Estimates, from a fitted model

For each compound: ML-estimated band gap [eV]; ML-estimated formation enthalpy [eV/atom]
Ba1.99Ca0.01YRuO6: 1.39, -2.77
Ga0.77Al0.23As0.28Sb0.72: 0.98, -0.30
CaO6: 2.07, -0.84
Al0.19Sn0.81O2: 4.15, -2.17
RbCs2InBr6: 3.56, -1.72
Cs0.85Rb0.15MnO4: 1.98, -1.46
VWO5: 1.60, -2.29
SiNb4Se4Te4: 0.13, -0.76
KCdGaSe3: 2.41, -0.97
Ca3MgNb2O9: 3.99, -3.23
Hf0.95Zr0.05S3: 2.11, -1.54
LaMo0.2W0.8N3: 1.31, -1.09
orthorhombic CdH14C4S2Hg6Cl2 (P2_12_12_1): 3.05, -0.16
K3GdBr6: 4.65, -2.10
NdCu0.9Fe0.1TeO: 1.78, -1.95
V6Ni11O26: 2.35, -1.84